Crystal  Space group  Functional  R at λ = 550 nm [%]
VCrCoPt  Pmmm  ML-DFT-r2SCAN  62.5